Formula & Space group & Functional & C13 [GPa] \\
\hline
Nd2AsS & R-3m & ML-r2SCAN+rVV10 & 60 \\